Estimated by a model fitted to DFT

estimated HSE run on InGaZnO4 in P2/m, Ta on Zn's site next to interstitial vanadium (V, which isn't a vacancy), an ordered alloy finished: binding energy E_b (energy cost of separating the pair) for Ta_{Zn}⁺ + vanadiumᵢ⁺ ⇌ (Ta_{Zn}–vanadiumᵢ)²⁺ = 0.4 eV
ML-predicted r2SCAN run on GaN in P63mc, Se migration by the interstitial mechanism, wurtzite, charge +2 finished: migration enthalpy = 1.12 eV